ML-r2SCAN meta-GGA gives Ca6La4PdO13 [P31m] an energy separation to the next conduction band of 0.26 eV.

ML-r²SCAN+rVV10 predicts that NaScS₂ [#166] has an energy separation to the next conduction band of 1.92 eV.

ML-r²SCAN+rVV10 gives Ba₉H₁₂BrN₃O₄ [#2] an energy separation to the next conduction band of 0.10 eV.

ML-r²SCAN+rVV10 gives Ca₃SnTe₃Se [#11] an energy separation to the next conduction band of 0.17 eV.

ML-r2SCAN meta-GGA gives FrTaP₂O₈ [#82] an energy separation to the next conduction band of 0.32 eV.

ML-r²SCAN+rVV10 predicts that C₂H₃RbN₁₀O₃ [#14] has an energy separation to the next conduction band of 0.00 eV.

ML-r2SCAN meta-GGA gives RbScF₄ [#36] an energy separation to the next conduction band of 0.03 eV.

ML-r2SCAN meta-GGA gives KTmW₂O₈ [#13] an energy separation to the next conduction band of 0.02 eV.

ML-r²SCAN+rVV10 predicts that RbScZnSe₃ [#63] has an energy separation to the next conduction band of 0.08 eV.

ML-r2SCAN meta-GGA gives LaSnF₅ [#15] an energy separation to the next conduction band of 0.27 eV.

ML-r²SCAN+rVV10 gives Cs₂Li₂ThSe₄ [#12] an energy separation to the next conduction band of 0.66 eV.

ML-r²SCAN+rVV10 predicts that Mg₄P₂ICl [#166] has an energy separation to the next conduction band of 0.52 eV.

ML-r²SCAN+rVV10 gives Se₈H₂₆Br₆O₄S₄Te [#2] an energy separation to the next conduction band of 0.05 eV.

ML-r²SCAN+rVV10 gives Cd₃ZnTe₄ [#156] an energy separation to the next conduction band of 0.80 eV.

ML-r²SCAN+rVV10 gives TlTaOAt₂Cl₂ [#5] an energy separation to the next conduction band of 1.36 eV.

ML-r2SCAN meta-GGA predicts that Rb₂Zn₅P₄ [#63] has an energy separation to the next conduction band of 0.27 eV.